Within ML-r2SCAN, FrNa(NH2)2 (P3221) is found to have a CBM effective mass of 0.4 m0.

Na₃KCs₂Te₃Cl₁₈ (P-1) was studied in ML-r2SCAN+rVV10, where its CBM effective mass equals 2.4 m0.

Ag₂BaAs₄AtF₂₅ (P2₁) was studied in ML-r2SCAN+rVV10, where its CBM effective mass equals 3 m0.

Ni₅Co₄YbBa₆O₂₃ (P2₁) was studied in ML-r2SCAN+U, where its CBM effective mass equals 22 m0.